According to ML-r2SCAN, Ta5TePSe4 [I4mm] has an estimated band gap of 0.00 eV.
According to ML-r2SCAN, Pd$_2$Rh$_3$Ca$_8$ [Cmmm] has an estimated band gap of 0.00 eV.